Estimates, from a fitted model

Al2 Rh1 Se1's room-temperature ML-estimated θ_D is 360 K.
At room temperature the ML-estimated Debye temperature of NdOsB4 is approximately 438 kelvins.
Among its properties, Mg0.98As0.02Pd1.25Sb has an ML-estimated Debye temperature Θ_D of 254 K.
At room temperature, Rb1 Sr2 Te4 Y1 has an ML-estimated Debye temperature of 201 K.